# Values estimated by a neural network for known or invented materials (not simulated directly)

La₃AsO₇ [Amm2] by ML-r2SCAN → Debye temperature of the mean phonon frequency 606 K
NaCrSO₂ [Cm] by ML-r2SCAN → Debye temperature of the mean phonon frequency 614 K